Estimated by a model fitted to DFT

formula & space group & case & functional & result \\
\hline
wurtzite AlN & - & interstitial Cr next to interstitial N & ML-HSE06 & association energy for Cr_i(+2) + N_i(+1) → Cr_i–N_i(+3) -0.02 eV \\
wurtzite BeO & P63mc & S_O-N_i complex & ML-estimated HSE06 & binding energy (attraction positive) for S_O(0) + N_i(+1) → S_O–N_i(+1) 1.27 eV \\
HfZrO4 & Pc & substitutional Sr on the Hf site paired with one Zr atom in an interstitial position at nearest-neighbour distance, an ordered alloy & ML-estimated HSE06 & binding energy associated with Sr_Hf(-2) + Zr_i(0) → Sr_Hf–Zr_i(-2) 0.53 eV \\
wurtzite ZnO & - & complex of a C_i interstitial and a Li atom at an interstitial site & surrogate HSE06 & binding energy for C_i(+2) + Li_i(+1) → C_i–Li_i(+3) -0.8 eV \\
4H-SiC & - & complex of substitutional N on the C site and Cl on the C sublattice at nearest-neighbour separation & ML-predicted HSE06 & pair binding energy (Cl_C(-1) + N_C(+1) + e⁻ → Cl_C–N_C(-1)) 0.82 eV \\
bulk 2H-MoS2 & - & W substituting for Mo directly beside O at an interstitial site & ML-predicted HSE06 & binding energy of the neutral pair -0.04 eV \\
monoclinic HfO2 & P21/c & vacancy of Hf next to a vacancy of Hf & estimated HSE06 & pair binding energy at total charge -8 -1.76 eV \\
alpha-Ge & - & nearest-neighbour pair of Sb at a site normally held by Ge and a single Fe interstitial & surrogate HSE06 & binding energy (Fermi level at mid-gap) -0.08 eV \\
cubic Y2O3 & Ia-3 & interstitial Mn atom next to the V_Y defect & surrogate HSE06 & pair binding energy at total charge -1 3.64 eV \\
cubic BN & - & N monovacancy adjacent to substitutional Nb on the B site & ML-HSE06 & energy lowering upon pairing, Nb_B(0) + v_N(0) → Nb_B–v_N(0) 5.37 eV \\
β-Ga2O3 & - & complex of yttrium replacing a gallium atom and a carbon interstitial & estimated HSE06 & binding energy evaluated at the host's own trapped hole's level 0.05 eV \\
beta-Si3N4 & - & complex of boron replacing a silicon atom and beryllium on the silicon site & ML-predicted HSE06 & binding energy of the pair in charge state +1 1.1 eV \\
bixbyite In2O3 & - & one S atom in place of a host O atom as a nearest neighbour of a single Fe interstitial & surrogate HSE06 & pair binding energy for a Fermi level at mid-gap -0.25 eV \\
zinc-blende GaAs & - & Cu-on-Ga substitution adjacent to the Cl_i defect & ML-estimated HSE06 & energy released by the reaction Cu_Ga(-1) + Cl_i(+1) → Cu_Ga–Cl_i(0) 0.87 eV \\
diamond cubic Si & - & Bi-on-Si substitution directly beside one Be atom in an interstitial position & ML-estimated HSE06 & binding energy (positive if they attract) (Bi_Si(+1) + Be_i(0) → Bi_Si–Be_i(+1)) 0.5 eV \\
hexagonal La2O3 & - & nearest-neighbor pair of O substituting for La and a C_La substitution & ML-predicted HSE06 & complex binding energy, C_La(-3) + O_La(-5) → C_La–O_La(-8) -0.46 eV \\
monoclinic ZrO2 & - & Fe on Zr's site next to In on Zr's site & ML-HSE06 & reaction energy gain for Fe_Zr(+1) + In_Zr(0) → Fe_Zr–In_Zr(+1) 0.4 eV \\
tetragonal SrTiO3 & - & nitrogen replacing an oxygen atom beside silver in place of one strontium atom & ML-estimated HSE06 & binding energy (attraction positive) for Ag_Sr(-1) + N_O(+4) → Ag_Sr–N_O(+3) 0.97 eV \\
zinc-blende ZnS & - & single Mn interstitial and a vacancy on the S sublattice side by side & estimated HSE06 & binding energy (attraction positive) for v_S(+2) + Mn_i(+2) → v_S–Mn_i(+4) -1.11 eV \\
zinc-blende GaSb & - & barium-on-gallium substitution complexed with vanadium at an interstitial site & estimated DFT-HSE06 & binding energy (E$_F$ = E$_v$ + E$_g$/2, positive if bound) 0.47 eV \\
wurtzite GaN & P63mc & complex of the N vacancy and a Li atom at an interstitial site & estimated HSE06 & complex binding energy for total charge +2 -0.19 eV \\
rock-salt MgO & - & As on O's site next to Re on Mg's site & ML-predicted HSE06 & association energy for As_O(-1) + Re_Mg(+1) → As_O–Re_Mg(0) 1.64 eV \\
α-quartz SiO2 & P3221 & C_O-O_i complex & ML-HSE06 & binding energy for all-neutral constituents 4.55 eV \\
zinc-blende InP & F-43m & N on P's site next to W on In's site & ML-predicted HSE06 & pair binding energy (N_P(0) + W_In(+3) → N_P–W_In(+3)) -0.14 eV \\
α-Al2O3 & - & nearest-neighbour pair of Sb at a site normally held by Al and the Al vacancy & ML-estimated HSE06 & complex binding energy, Sb_Al(+2) + v_Al(0) → Sb_Al–v_Al(+2) 1.14 eV \\
2H-WS2 & - & Li on W's site next to a vacancy of S & surrogate HSE06 & complex binding energy for total charge 0 1.45 eV \\
romarchite (SnO) & - & first-neighbour pair formed by Na at a site normally held by Sn and one Al atom in place of a host Sn atom & ML-predicted HSE06 & binding energy with the Fermi level at the valence band's top 0.37 eV \\
rutile SnO2 & - & F_O-Sr_Sn complex & ML-predicted HSE06 & neutral complex dissociation energy 3.21 eV \\
Cu2O & Pn-3m & first-neighbour pair formed by substitutional Li on the Cu site and the Si-on-Cu substitution & ML-HSE06 & binding energy of the pair in charge state +1 0.19 eV \\
2H-WSe2 & P63/mmc & In on W's site next to P on Se's site & estimated HSE06 & binding energy associated with In_W(-2) + P_Se(-1) → In_W–P_Se(-3) -0.95 eV \\
monoclinic IGZO (InGaZnO$_4$) & P2/m & vanadium at an interstitial site adjacent to Mn at an interstitial site, ordered alloy & ML-estimated HSE06 & binding energy for Mn$_{i}^{3+}$ + vanadium$_{i}^{3+}$ → (Mn$_{i}$–vanadium$_{i}$)$^{6+}$ (isolated defects minus complex) -1.78 eV \\
zircon-type HfSiO4 & - & Y on Si's site next to interstitial C & ML-predicted HSE06 & complex binding energy for total charge -1 0.69 eV \\